Machine-learning estimates, not calculations

A complex of a Se_S substitution and Si in place of one Mo atom in 2H-MoS2 [P63/mmc] was studied in ML-estimated HSE06, where its neutral complex dissociation energy equals -0.02 eV.

Si substituting for C and interstitial Li on neighbouring sites in 4H-SiC was studied in estimated HSE06, where its binding energy for all-neutral constituents equals 0.36 eV.

Within ML-predicted HSE06, Al occupying one Si site as a nearest neighbour of the Au-on-Si substitution in c-Si is found to have an association energy for Al_Si(-1) + Au_Si(+1) + h⁺ → Al_Si–Au_Si(+1) of 1.27 eV.

Within ML-estimated HSE06, a complex of the Cd-on-Si substitution and the H_i defect at nearest-neighbour separation in beta-Si3N4 is found to have a Fermi-level-dependent binding energy at mid-gap of 2.09 eV.

Within ML-predicted HSE06, the Ga vacancy adjacent to one C atom in place of a host O atom in monoclinic Ga2O3 is found to have a binding energy (positive if they attract) (between neutral defects) of 5.95 eV.

A nearest-neighbor pair of a Mn_i interstitial and copper in place of one gallium atom in zinc-blende GaAs was studied in estimated HSE06, where its binding energy (positive if they attract) (Cu_Ga(-1) + Mn_i(+1) → Cu_Ga–Mn_i(0)) equals 1.46 eV.

Within surrogate HSE06, a pair made of a Fe-on-La substitution and vanadium in an interstitial position in A-lanthana is found to have a binding energy of the complex for n-type limit, E_F = E_c (energy released on pairing) of 0.73 eV.

Within estimated HSE06, the W-on-Hf substitution next to a single Hf vacancy in zircon-type HfSiO4 is found to have a binding energy (positive if they attract) (W_Hf(+2) + v_Hf(-2) → W_Hf–v_Hf(0)) of 1.55 eV.

Within estimated HSE06, Si on Ga's site next to Y on Ga's site in wurtzite GaN is found to have a binding energy (positive if they attract) (between neutral defects) of 0.14 eV.

Within ML-predicted HSE06, a nearest-neighbor pair of a Na atom at an interstitial site and a Mn interstitial in diamond-cubic Ge [Fd-3m] is found to have a binding energy (positive if they attract) (Fermi level at the conduction band's bottom) of 0.29 eV.

The first-neighbour pair formed by substitutional As on the Mg site and a single In atom replacing Mg in MgO [Fm-3m] was studied in ML-estimated HSE06, where its binding energy (positive if they attract) (As_Mg(-1) + In_Mg(+1) → As_Mg–In_Mg(0)) equals 0.66 eV.

The Ag_In-Be_i pair in InGaZnO4 [P2/m] (an ordered alloy) was studied in ML-estimated HSE06, where its binding energy with pair and constituents neutral equals 6.14 eV.

A complex of one Nb atom in place of a host In atom and interstitial Li at nearest-neighbour separation in zinc-blende InP [F-43m] was studied in ML-estimated HSE06, where its binding energy (positive if they attract) (between neutral defects) equals 0.16 eV.

Cu on Zn's site next to interstitial Ni in wurtzite ZnO was studied in estimated HSE06, where its binding energy of the +2 complex equals 0.38 eV.

One Mo atom in place of a host C atom as a nearest neighbour of a single Si atom replacing C in diamond was studied in ML-predicted HSE06, where its pair binding energy at total charge +1 equals -0.86 eV.

A nearest-neighbor pair of substitutional Mg on the Hf sublattice and Cu in place of one Hf atom in HfO2 [Pca21] was studied in estimated HSE06, where its binding energy, neutral complex from neutral partners equals 1.45 eV.

A nearest-neighbor pair of a Mn_i interstitial and Zn on the Sn site in cassiterite (SnO2) was studied in ML-HSE06, where its binding energy with pair and constituents neutral equals 5.39 eV.

The first-neighbour pair formed by interstitial O and an extra Li atom between lattice sites in bixbyite In2O3 [Ia-3] was studied in ML-HSE06, where its binding energy, neutral complex from neutral partners equals 0.45 eV.

A complex of N on the As site and interstitial H in CuAu-I ordered InGaAs2 (an ordered alloy) was studied in surrogate HSE06, where its E_B (neutral) equals 1.2 eV.

The Mg_Ga-Zr_Ga complex in GaSb-I was studied in estimated HSE06, where its binding energy with pair and constituents neutral equals 0.99 eV.

Within surrogate HSE06, an interstitial Li atom and the Be_i defect side by side in α-quartz SiO2 is found to have a binding energy (positive if they attract) (Be_i(0) + Li_i(+1) → Be_i–Li_i(+1)) of 0.66 eV.

Within ML-estimated HSE06, one Na atom in place of a host Hf atom with interstitial C as its nearest neighbour in HfZrO4 [Pc] (an ordered alloy) is found to have a binding energy (positive if they attract) (Fermi level at mid-gap) of 3.42 eV.

Nb at a site normally held by Al immediately neighbouring a single C atom replacing N in 2H-AlN was studied in estimated HSE06, where its pair binding energy (C_N(-1) + Nb_Al(+1) → C_N–Nb_Al(0)) equals 1.17 eV.

One In atom in place of a host Zr atom adjacent to Cl at a site normally held by O in monoclinic ZrO2 [P21/c] was studied in ML-predicted HSE06, where its stabilization energy of the pair in Cl_O(0) + In_Zr(-1) → Cl_O–In_Zr(-1) equals 0.8 eV.